Rough figures, taken from calculations and perturbed at random.

Approximate HSE06 predicts the (0/2-) defect level above the top of the valence band for a defect pair of a substitutional N atom and a substitutional Al atom (N_Ge–Al_Ge) in diamond-cubic Ge (#227) to be 0.08 eV.
Within the approximate HSE06 approximation, the association energy (positive if bound) for neutral defects for a defect pair of interstitial H and C substituting for B (Hᵢ–C_B) in h-BN takes the value about 3.91 eV.
The approximate HSE06 number for the association energy (positive if bound) for neutral defects of a defect pair of Mn substituting for Ga and F substituting for N (Mn_Ga–F_N) in wurtzite GaN (#186) is about 2.39 eV.
Method: approximate HSE06; property: migration barrier for 3D diffusion; structure: interstitial Mg diffusion in GaP (#216, zinc-blende, 2+ charge state); value: about 1.03 eV.
Density functional theory with approximate r2SCAN (VASP, relaxed) puts the shift in the Schottky barrier for electrons for As substituting for Si in atomic plane 5 of the interface between amorphous Ti₀.₃₃(Si,Ge)0.67 and Si₀.₅Ge₀.₅ (site 1, coordinated by 1 Ge and 3 Si, sample 4) at about -0.8 eV.
For the unrelaxed interfacial cleavage energy of the Ru(101̄1)/SnSe₂ monolayer contact (remark: the sheet didn't stay whole), approximate r2SCAN+rVV10 yields 6.01 J m⁻².
Property: migration barrier for 3D diffusion; system: Si migration by the interstitial mechanism in In2O3 (Ia-3, bixbyite, charge +4); approximate HSE06 value: about 2.5 eV.
Note on As substituting for Si in atomic plane 3 of the interface between amorphous Ti₀.₅₀(Si,Ge)0.50 and Si₀.₅Ge₀.₅ (site 2, coordinated by 2 Ge and 2 Si, sample 12): shift in the Schottky barrier for electrons with approximate r2SCAN (VASP, relaxed) is -0.68 eV.
Approximate HSE06 | the Ga–vacancy pair (V_Si–Ga_Si) in diamond cubic Si (#227) (remark: at or just beyond a band edge in HSE06) | (1-/2-) defect level below the bottom of the conduction band | -0.2 eV
In the case of a defect pair of a Mg vacancy and Ga substituting for Mg (V_Mg–Ga_Mg) in B1 MgO, the (0/1-) defect level below the bottom of the conduction band from approximate HSE06 is 6.06 eV.
The approximate HSE06 prediction for the association energy (positive if bound) for neutral defects of a defect pair of O substituting for Se and Mo substituting for W (O_Se–Mo_W) in 2H-WSe₂ is 0.15 eV.
According to approximate r2SCAN with HSE06 band edges, the electron Schottky barrier for ScSi deposited on diamond(111) (remark: this method failed its lab check) equals 4.1 eV.
Checked the approximate HSE06 association energy (positive if bound) for Fermi level at the conduction band minimum for Re on W's site next to a vacancy of W in 2H-WSe2 (P63/mmc) (remark: the donor level of Re_W is probably too deep) and got 0.76 eV.
Method: approximate r2SCAN with HSE06 band edges; property: electron Schottky barrier; structure: IrSn₂ deposited on 3C-SiC(110) (remark: this method failed its lab check); value: 0.7 eV.
With approximate r2SCAN, the change in band offsets (germanium relative to silicon) for the Ge/Si(001) heterojunction with Sn on an interfacial Ge or Si site (0.84×10¹⁴ per cm²) is about 0.00 eV.
